At the ML-r2SCAN level, tetragonal Au4 La2 Pd3 Si1 [P-4m2] shows a plasma frequency of 3.87 eV.
According to ML-HSE06, monoclinic Bi3 Sc6 Se22 Y3 Zn3 [Cm] has an ion-clamped dielectric constant of 8.2.
According to ML-r2SCAN, tetragonal ordered Ba0.2Ca0.8Ag [P4/mmm] has a bulk modulus B of 36.1 GPa.
According to ML-HSE06 + spin-orbit coupling, the interface of MgSSe (Se content 18.75%) with Zn0.25Mg0.75S0.875Te0.125, strained to Cd0.125Mg0.875Se0.5Te0.5 (001) (remark: this method failed a lab check) has a CBM of Zn0.25Mg0.75S0.875Te0.125 relative to MgS0.8125Se0.1875 of -0.20 eV.
According to ML-r2SCAN+rVV10, amorphous Nb46Mo27Al14Si13 oxide (remark: a learned potential made the glass) has a per-atom formation energy of -2.72 eV atom⁻¹.
At the ML model of a dielectric-dependent hybrid + spin-orbit coupling level, the interface of β-(In0.25Ga0.75)2O3 with β-Al1.25In0.5Ga0.25O3, strained to β-Al0.25In0.25Ga1.5O3 (−201) (remark: this method failed a lab check) shows a VBM of β-In0.5Ga1.5O3 relative to β-Al1.25In0.5Ga0.25O3 of 0.25 eV.
At the ML-r2SCAN level, the (11-3) surface of Ba6Sr4Al5Zn15Sn20 [Pm] shows a vacuum work function of 3.76 eV.
At the ML-r2SCAN level, the monoclinic Ba2 Nb2 O7 (110) surface [C2/m] shows a surface formation energy of 0.52 J/m².
At the ML-r2SCAN+U level, the Mn_Pd + Pd_Mn antisite pair in rhombohedral Mn1 O2 Pd1 [R-3m] (charge: 0) shows a formation energy of a pair of neighbouring anti-site defects of 1.97 eV.
According to ML-r2SCAN, quasi-harmonic to first order, LaFeCo3B [P6/mmm] has a direction-averaged linear expansion coefficient αL(300 K) computed with the r2SCAN functional of 12.5 ppm/K.
At the ML-r2SCAN level, the tetragonal Be1 F4 Sr1 (105) surface [I41/amd] (from the bulk band edges) shows a valence band maximum below the vacuum level of 9.38 eV.
According to ML-r2SCAN with HSE06 band edges, AuCu on 3C-SiC(110) (remark: this method failed a lab check) has a barrier height ΦBn of 0.55 eV.
According to ML-r2SCAN+U, triclinic Al2 O5 Zr1 [P-1] has an average linear thermal expansion coefficient at 300 K of 6.5 ppm/K.
At the ML-r2SCAN+rVV10 with HSE06 band edges level, Te vacancy in Mg4CdTe5 [P21] (remark: further charges may be stable) shows a (0/-) acceptor level above the valence band of 2.55 eV.
According to ML-r2SCAN+rVV10, Nb55Se45 glass (remark: a learned potential made the glass) has a material density of 6.64 g/cc.
According to ML-r2SCAN, amorphous Ni72Mo17Nb11 (remark: a learned potential made the glass; the modulus is about 15% above a fully relaxed glass's) has a Young's modulus (Y) of 143 GPa.
At the ML-r2SCAN+rVV10 with HSE06 band edges level, a hexagonal C (0001)/trigonal SrGeTeO6 (0001) stack (remark: this method failed a lab check) shows a barrier height ΦBn of 3.68 eV.
According to an ML model of a dielectric-dependent hybrid + spin-orbit coupling, β-Al0.25In0.25Ga1.5O3/β-AlGaO3 on β-In0.25Ga1.75O3(−201) (remark: this method failed a lab check) has a CBM of β-AlGaO3 relative to β-Al0.25In0.25Ga1.5O3 of 0.65 eV.
According to ML-r2SCAN+rVV10, the (101) surface of C14H15NOS [Pc] (from the bulk band edges) has a valence band maximum below the vacuum level of 5.36 eV.
According to ML-PBEsol, Ca3In2Ge3 [Cmcm] has a bulk modulus B of 48.3 GPa.
At the ML-r2SCAN+rVV10 level, trigonal ordered In0.75Ga0.25Te [P31m] shows a formation energy from the elements of -0.40 eV atom⁻¹.
At the ML-r2SCAN+rVV10 level, a film of hexagonal Zn (0001) on Al3Ge (110) (I-4) (remark: this method failed a lab check) shows an ideal work of separation of 1.31 J/m².
At the ML-r2SCAN+rVV10 level, amorphous W41Ge23Se36 (remark: a learned potential made the glass) shows a Young's modulus (Y) of 74 GPa.
At the ML-r2SCAN+rVV10 level, a film of tetragonal TiAl (101) on monoclinic Li3TaO4 (010) (remark: this method failed a lab check) shows an ideal work of separation of 1.16 J/m².
At the ML-GW (G₀W₀@HSE06) level, tetragonal Ge4 La1 Na14 O20 Tc1 [I-4] shows a predicted band gap of 3.63 eV.
At the ML-r2SCAN+rVV10 level, Si12H16Pt9S2N2 [P212121] shows a CBM effective mass of 0.69 m_e.
According to ML-r2SCAN, tetragonal Ca1 Mg1 Mn1 Se1 Sr1 [I-4m2] has a predicted band gap of 0.00 eV.
At the ML-RPBE level, the orthorhombic Co1 Ge8 Th4 (132) surface [Pmm2] shows an adsorption energy of atomic nitrogen at the GGA-RPBE level of -0.93 eV.
According to ML-r2SCAN, the monoclinic Ge1 Mn2 Rh1 (001) surface [P2/m] has a surface formation energy of 1.36 J/m².
According to ML-r2SCAN, crystalline HfZrN2 on top of Al2O3, with 2 interfacial O atoms per nm² (remark: a learned potential made the glass; this method failed a lab check) has a WF_eff of 3.90 eV.
At the ML-PBEsol + spin-orbit coupling level, LiCu3SiAgRh2 [C2/m] shows a resistivity ρ at 300 K of 9.2 micro-ohm cm.
At the ML model of a learned potential level, Ge23As7Se70 glass shows a mass density ρm of 3.94 g/cc.